Learned estimates of DFT results for materials that may not exist

Formula & Symmetry & Case & Method & Lattice thermal conductivity [W/(m K)] \\
\hline
InAuO$_{2}$ & P6$_{3}$/mmc & at 300 K & ML-r2SCAN meta-GGA & 24.8 \\
Cu$_{2}$BiO$_{4}$ & C2/c & at 300 K & ML-r2SCAN meta-GGA & 5.4 \\
InYO$_{3}$ & P2$_{1}$/c & at 300 K & ML-r2SCAN meta-GGA & 2.78 \\
Sr3TeS2 & P-3m1 & at 300 K & ML-r2SCAN+rVV10 & 5.2 \\
BaV2GeSe8 & P-3 & at 300 K & ML-r2SCAN meta-GGA & 0.63 \\
K2LiAlAs2 & Ibam & at 300 K & ML-r2SCAN meta-GGA & 3.30 \\
MnOF & P4$_{1}$2$_{1}$2 & at 300 K & ML-r2SCAN+U+rVV10 & 12.0 \\
La$_{4}$BaSb$_{4}$O$_{16}$ & Ibam & at 300 K & ML-r2SCAN meta-GGA & 2.17 \\
NpZn$_{2}$N$_{3}$ & C2/c & at 300 K & ML-r2SCAN meta-GGA & 6.5 \\
PdBiO$_{3}$ & C2/c & at 300 K & ML-r2SCAN meta-GGA & 2.85 \\
LuInTeO6 & P-31c & at 300 K & ML-r2SCAN+U & 9.4 \\
InCa$_{2}$PH$_{4}$ & Pmn2$_{1}$ & at 300 K & ML-r2SCAN meta-GGA & 3.49 \\
BiRbO$_{3}$ & R$\bar{3}$ & at 300 K & ML-r2SCAN meta-GGA & 3.12 \\
RuBaO$_{4}$ & I4$_{1}$/a & at 300 K & ML-r2SCAN meta-GGA & 1.34 \\
SnMgP$_{2}$ & P$\bar{4}$m2 & at 300 K & ML-r2SCAN meta-GGA & 29.4 \\
CdSb2 & I4122 & at 300 K & ML-r2SCAN meta-GGA & 1.74 \\
LaI3 & Cmcm & at 300 K & ML-r2SCAN+rVV10 & 1.41 \\
AgLuSrTe$_{3}$ & Cmcm & at 300 K & ML-r2SCAN meta-GGA & 1.04 \\
K3Zr2As3S2O17 & P21/c & at 300 K & ML-r2SCAN meta-GGA & 0.76 \\
VPaO$_{5}$ & R$\bar{3}$ & at 300 K & ML-r2SCAN meta-GGA & 2.76 \\
Fe$_{5}$K$_{3}$F$_{15}$ & Pbam & at 300 K & ML-r2SCAN+U & 1.11 \\
Y2ZnO4 & Pnma & at 300 K & ML-r2SCAN meta-GGA & 5.3 \\
HgCo$_{2}$F$_{8}$ & Immm & at 300 K & ML-r2SCAN meta-GGA & 1.77 \\
InSn$_{2}$AgO$_{4}$ & I$\bar{4}$2m & at 300 K & ML-r2SCAN meta-GGA & 2.47 \\
Ba$_{2}$Ge & Fm$\bar{3}$m & at 300 K & ML-r2SCAN meta-GGA & 2.35 \\
TmLu2Ir2IO12 & R-3m & at 300 K & ML-r2SCAN meta-GGA & 5.0 \\
C$_{2}$H$_{8}$N$_{10}$O$_{4}$ & Pm & at 300 K & ML-r2SCAN meta-GGA & 2.05 \\
ZnY$_{2}$DyRbSe$_{6}$ & Cmcm & at 300 K & ML-r2SCAN+rVV10 & 1.67 \\
Ra2CePtO6 & Fm-3m & at 300 K & ML-r2SCAN meta-GGA & 6.4 \\
CaHg3Se4 & P-43m & at 300 K & ML-r2SCAN+rVV10 & 0.40 \\
BiYTe$_{3}$ & R3m & at 300 K & ML-r2SCAN+rVV10 & 2.23 \\
EuSr7MnTi7O24 & R3m & at 300 K & ML-r2SCAN+U & 3.01 \\